Surrogate-model predictions

The complex formed by an I substitutional on O and the Li interstitial in monoclinic HfO2 was studied in ML-predicted HSE06, where its binding energy (positive if they attract) (Fermi level at the host's own trapped hole's level) equals -1.04 eV.